Estimates, from a fitted model

Columns: ML-estimated band gap [electronvolts]; ML-estimated high-frequency permittivity
AlAs7Ga2Sr6: 1.03 8.8
RuSe4Sn: 0.74 13.3
BaLa2NiO5: 2.33 4.41
Cs2P2S6Sn: 2.78 4.57
Ca3Cl2Co2O5: 1.78 4.29
K3Nb2HoO8: 4.75 3.22
Al3Bi9S2Se20: 0.89 12.3
Sn0.01Ge0.99Te: 0.65 40.7
CsO4PSn: 4.22 3.05
PPd4S3: 1.46 9.6
BiHO12V4: 2.15 4.96
HgZrS3: 1.82 7.8
AlNa3O3: 4.65 2.40
Sn0.44Ge0.56S: 1.37 11.5
CaH8C2S1.75Se0.25N2O4: 4.18 2.83
Na18Mn3In4SnSe19: 2.17 4.71